Estimates for ideal, clean interfaces

Calculations on bcc Na(110) on top of cubic AlAs(110) with ML-predicted r²SCAN+rVV10 (remark: this method failed a lab check: work of separation) yield a work of separation W_sep of 0.89 J/m^2.
With ML-predicted r²SCAN+rVV10, we obtain for R32 Ni3S2(01-12) on Pm-3m ScAl3(110) a work of separation W_sep of 3.47 J/m^2.
With ML-predicted r²SCAN+rVV10, we obtain for orthorhombic SrSn(010) on top of monoclinic TaAs2(20-1) a work of separation W_sep of 1.34 J/m^2.
Calculations on hexagonal Hf(0001) on top of tetragonal CsAgO(110) with ML-predicted r²SCAN+rVV10 (remark: this method failed a lab check: work of separation) yield a work of separation W_sep of 2.48 J/m^2.
With ML-predicted r²SCAN+rVV10, we obtain for Ag(111) on top of VSi-terminated A15-type V3Si(001) (remark: this method has passed no lab check, and failed one on pairs that react) a work of separation W_sep of 2.61 J/m^2.
Calculations on Pm-3m FeRh(100) on P-3m1 ZrTe2(0001) with ML-predicted r²SCAN+rVV10 yield a work of separation W_sep of 1.59 J/m^2.
Calculations on cubic Lu2Ti2O7(100) on top of rhombohedral BaSiF6(10-10) with ML-predicted r²SCAN+rVV10 yield a work of separation W_sep of 0.65 J/m^2.
With ML-predicted r²SCAN+rVV10, we obtain for orthorhombic YGe(001) on top of zircon-type TaBO4(110) (remark: this method failed a lab check: work of separation) a work of separation W_sep of 1.35 J/m^2.
With ML-predicted r²SCAN+rVV10, we obtain for orthorhombic CaCl2(100) on top of rhombohedral RbDyS2(11-20) a work of separation W_sep of 0.57 J/m^2.
Calculations on tetragonal PbTiO3(100) on top of emplectite BiCuS2(001) with ML-predicted r²SCAN+rVV10 yield a work of separation W_sep of 0.6 J/m^2.
With ML-predicted r²SCAN+rVV10, we obtain for tetragonal FePt(001) on top of orthorhombic PtGe2(110) a work of separation W_sep of 3.43 J/m^2.
Calculations on I-42d ZnSnP2(110) on R-3m NaHoS2(0001) with ML-predicted r²SCAN+rVV10 yield a work of separation W_sep of 0.29 J/m^2.
With ML-predicted r²SCAN+rVV10, we obtain for Hf(0001) on top of Al2O3(01−12) (corundum type) (remark: this method failed a lab check: a work of adhesion's change between two substrates) a work of separation W_sep of 2.25 J/m^2.
Calculations on Ir(001) on top of GeO2(100) (rutile type) with ML-predicted r²SCAN+rVV10 (remark: this method failed a lab check: a work of adhesion's change between two substrates) yield a work of separation W_sep of 1.4 J/m^2.
With ML-predicted r²SCAN+rVV10, we obtain for orthorhombic ScGe2(010) on top of cubic AlAs(110) (remark: this method failed a lab check: work of separation) a work of separation W_sep of 1.5 J/m^2.
Calculations on cubic CeO2(111) on top of trigonal MgAl2C2(0001) with ML-predicted r²SCAN+rVV10 yield a work of separation W_sep of 1.61 J/m^2.
With ML-predicted r²SCAN+rVV10, we obtain for α-Pa(101) on top of tetragonal Cu2ZnGeS4(103) (remark: this method failed a lab check: work of separation) a work of separation W_sep of 3.61 J/m^2.
Calculations on monoclinic Ga2Se3(010) on top of hexagonal NaO(10-10) with ML-predicted r²SCAN+rVV10 yield a work of separation W_sep of 1.06 J/m^2.
Calculations on Nb(110) on top of molybdenum disilicide-type WSi2(001) with ML-predicted r²SCAN+rVV10 (remark: this method has passed no lab check, and failed one on pairs that react) yield a work of separation W_sep of 4.42 J/m^2.
With ML-predicted r²SCAN+rVV10, we obtain for hexagonal Zr(10-10) on top of rhombohedral Pt2Te3(0001) a work of separation W_sep of 2.48 J/m^2.
Calculations on cubic LiZn(100) on top of cubic TiRu(100) with ML-predicted r²SCAN+rVV10 yield a work of separation W_sep of 3.82 J/m^2.
Calculations on I41md NbP(001) on P-62m Pd2Si(10-10) with ML-predicted r²SCAN+rVV10 yield a work of separation W_sep of 4.36 J/m^2.
With ML-predicted r²SCAN+rVV10, we obtain for cubic RuAl(110) on top of rhombohedral In6WO12(12-3-1) (remark: this method failed a lab check: work of separation) a work of separation W_sep of 2.46 J/m^2.
Calculations on AlB2-type ThNi2(10-11) on top of tetragonal CoPt(100) with ML-predicted r²SCAN+rVV10 yield a work of separation W_sep of 4.35 J/m^2.
With ML-predicted r²SCAN+rVV10, we obtain for tetragonal BaTe2(112) on top of wurtzite CuI(10-10) a work of separation W_sep of 0.63 J/m^2.
Calculations on trigonal Li2CeP2(0001) on top of ε-GaSe(0001) with ML-predicted r²SCAN+rVV10 yield a work of separation W_sep of 0.26 J/m^2.
Calculations on P63/mmc Re(10-10) on Pm-3m YbHg(100) with ML-predicted r²SCAN+rVV10 yield a work of separation W_sep of 2.86 J/m^2.
Calculations on tetragonal V3B2(110) on top of rhombohedral BiI3(01-12) with ML-predicted r²SCAN+rVV10 (remark: this method failed a lab check: work of separation) yield a work of separation W_sep of 2.62 J/m^2.
Calculations on cubic Nb3Pt(111) on top of cubic YH2(111) with ML-predicted r²SCAN+rVV10 yield a work of separation W_sep of 2.72 J/m^2.
With ML-predicted r²SCAN+rVV10, we obtain for α-Pa(110) on top of cation-ordered rock-salt Li3NbO4(100) (remark: this method failed a lab check: work of separation) a work of separation W_sep of 1.99 J/m^2.
With ML-predicted r²SCAN+rVV10, we obtain for P63/mcm Ti5Si3(10-10) on P4/mmm NbRu(101) a work of separation W_sep of 4.58 J/m^2.
With ML-predicted r²SCAN+rVV10, we obtain for Fm-3m PmPo(100) on P4/mbm V3B2(100) a work of separation W_sep of 2.38 J/m^2.